{"formula": "Ca3I8Tl2", "sg": "Pmma", "xc": "ML-DFT-HSE06", "estimated band gap E_g [eV]": 4.19}
{"formula": "F6Na3NbO", "sg": "P2_12_12_1", "xc": "ML-DFT-HSE06", "estimated band gap E_g [eV]": 6.63}
{"formula": "GeO", "sg": "Pmn21", "xc": "ML-G0W0 with spin-orbit coupling", "estimated band gap E_g [eV]": 2.93}
{"formula": "CrFeS3", "sg": "R3c", "xc": "ML-DFT-HSE06", "estimated band gap E_g [eV]": 1.31}